Estimates for ideal, clean interfaces

| Formula | Method | Remark | Result |
|---|---|---|---|
| cubic Cr (100)/triclinic Nb₂Se₉ (001) interface | ML-estimated r²SCAN+rVV10 | this method failed a lab check: work of separation | ideal work of separation (W_sep) 2.58 J/m^2 |
| Mo (110)/rock salt-type NaF (110) interface | ML-estimated r²SCAN+rVV10 | this method failed a lab check: a work of adhesion's change between two substrates | separation work 0.63 J/m^2 |
| trigonal Ti₂O (01-11)/cubic YbIn (111) interface | ML-estimated r²SCAN+rVV10 | - | ideal work of separation (W_sep) 2.1 J/m^2 |
| orthorhombic TaNi₃ (001)/orthorhombic Cu₃Ge (001) interface | ML-estimated r²SCAN+rVV10 | - | ideal work of separation (W_sep) 4.01 J/m^2 |
| rhombohedral B (10-11)/rhombohedral NiTiO₃ (0001) interface | ML-estimated r²SCAN+rVV10 | - | ideal work of separation (W_sep) 3.14 J/m^2 |
| cubic C (100)/cubic GeTe (110) interface | ML-estimated r²SCAN+rVV10 | - | ideal work of separation (W_sep) 2.35 J/m^2 |
| Cmcm Hf3AlN(001) on P63/mmc SrCuAs(11-20) | ML-estimated r²SCAN+rVV10 | this method failed a lab check: work of separation | ideal work of separation (W_sep) 1.95 J/m^2 |
| Fm-3m Ir(111) on Pnma Sb2Se3(100) | ML-estimated r²SCAN+rVV10 | this method failed a lab check: work of separation | ideal work of separation (W_sep) 1.88 J/m^2 |